Estimated by a model fitted to DFT

[ML-r2SCAN+rVV10] film of Lu(10-10) [P63/mmc] on CaCl2(010) [Pnnm] (remark: this method failed a lab check: work of separation): work of separation per unit area = 0.8 J/m²
[ML-r2SCAN+rVV10] film of W(100) [Im-3m] on NiGe(001) [Pnma]: work of separation per unit area = 4.24 J/m²
[ML-r2SCAN+rVV10] Im-3m Li(100) on F-43m BeSe(100) (remark: this method failed a lab check: work of separation): work of separation per unit area = 1.1 J/m²
[ML-r2SCAN+rVV10] P4/mmm TiAl(101) on I41/amd YSi2(001): work of separation per unit area = 3 J/m²
[ML-r2SCAN+rVV10] film of Ge2As2Te5(0001) [P-3m1] on BaCu2Se2(101) [Pnma]: work of separation per unit area = 0.45 J/m²
[ML-r2SCAN+rVV10] film of Ti5Si4(001) [P41212] on Ti3InN(100) [Pm-3m]: work of separation per unit area = 3.59 J/m²
[ML-r2SCAN+rVV10] film of Y2C3(100) [I-43d] on K2MgH4(001) [I4/mmm] (remark: this method failed a lab check: work of separation): work of separation per unit area = 0.63 J/m²
[ML-r2SCAN+rVV10] film of Ti3InN(100) [Pm-3m] on HoTe(100) [Fm-3m]: work of separation per unit area = 2.19 J/m²
[ML-r2SCAN+rVV10] film of Ta2AlC(0001) [P63/mmc] on Co(111) [Fm-3m]: work of separation per unit area = 5.42 J/m²
[ML-r2SCAN+rVV10] Li(110) on Y2SiO5(001) (X2 oxyorthosilicate structure) (remark: this method failed a lab check: a work of adhesion's change between two substrates): interface separation energy = 1.33 J/m²
[ML-r2SCAN+rVV10] film of NbN(10-12) [P-6m2] on Ba2ZnO3(001) [C2/c] (remark: this method failed a lab check: work of separation): work of separation per unit area = 2.38 J/m²
[ML-r2SCAN+rVV10] film of Sr(10-11) [P63/mmc] on MgAl2C2(10-11) [P-3m1] (remark: this method failed a lab check: work of separation): work of separation per unit area = 0.98 J/m²
[ML-r2SCAN+rVV10] film of RbO(011) [Immm] on Ba3P2O8(0001) [R-3m]: work of separation per unit area = 0.34 J/m²
[ML-r2SCAN+rVV10] Ta(110) bonded to YB6(111) (calcium hexaboride type) (remark: this method has passed no lab check, and failed one on pairs that react): interface separation energy = 4.38 J/m²
[ML-r2SCAN+rVV10] film of Co2FeAl(111) [Fm-3m] on K2MgH4(001) [I4/mmm] (remark: this method failed a lab check: work of separation): work of separation per unit area = 0.55 J/m²
[ML-r2SCAN+rVV10] film of IrGe(001) [Pnma] on HfZrO4(001) [P21] [ferroelectric hafnia (100)] (remark: this method failed a lab check: work of separation): work of separation per unit area = 1.04 J/m²
[ML-r2SCAN+rVV10] Ni(111) bonded to TaN-ended TaN(0001) (ε-TaN structure) (remark: this method has passed no lab check, and failed one on pairs that react): interface separation energy = 2.8 J/m²
[ML-r2SCAN+rVV10] film of ThRh3(100) [Pm-3m] on NbAu2(10-10) [P6/mmm]: work of separation per unit area = 5.55 J/m²
[ML-r2SCAN+rVV10] film of Pd2Si(11-21) [P-62m] on BaMg2Bi2(0001) [P-3m1] (remark: this method failed a lab check: work of separation): work of separation per unit area = 1.39 J/m²
[ML-r2SCAN+rVV10] film of Zn(0001) [P63/mmc] on HfMo2(111) [Fd-3m]: work of separation per unit area = 3.53 J/m²
[ML-r2SCAN+rVV10] Im-3m Mo(110) on Fd-3m LuIr2(110): work of separation per unit area = 4.8 J/m²
[ML-r2SCAN+rVV10] film of RuAl(111) [Pm-3m] on Co2Si(101) [Pnma]: work of separation per unit area = 4.86 J/m²
[ML-r2SCAN+rVV10] Pt3Sn(111) bonded to SiO2(110) (rutile structure) (remark: this method failed a lab check: a work of adhesion's change between two substrates): interface separation energy = 0.63 J/m²
[ML-r2SCAN+rVV10] film of Zr5Si3(10-10) [P63/mcm] on ZrOS(110) [P213] (remark: this method failed a lab check: work of separation): work of separation per unit area = 2.56 J/m²
[ML-r2SCAN+rVV10] film of Sb2S3(100) [Pnma] on Cu3VSe4(110) [P-43m]: work of separation per unit area = 0.54 J/m²
[ML-r2SCAN+rVV10] P42/mnm IrO2(100) on Fdd2 Ba3P4(100) (remark: this method failed a lab check: work of separation): work of separation per unit area = 2.9 J/m²
[ML-r2SCAN+rVV10] film of WTe2(001) [Pmn21] on TmAu(100) [Pm-3m]: work of separation per unit area = 1.56 J/m²
[ML-r2SCAN+rVV10] film of CoGe(001) [C2/m] on YH2(111) [Fm-3m]: work of separation per unit area = 2.43 J/m²
[ML-r2SCAN+rVV10] film of Nb2AlC(0001) [P63/mmc] on Pt(111) [Fm-3m]: work of separation per unit area = 6.07 J/m²
[ML-r2SCAN+rVV10] film of Ir(110) [Fm-3m] on Ni2Si(100) [Pnma]: work of separation per unit area = 5.35 J/m²
[ML-r2SCAN+rVV10] film of LaCd(110) [Pm-3m] on VIr3(100) [Pm-3m]: work of separation per unit area = 3.75 J/m²
[ML-r2SCAN+rVV10] film of VB2(10-11) [P6/mmm] on Co(110) [Fm-3m]: work of separation per unit area = 3.87 J/m²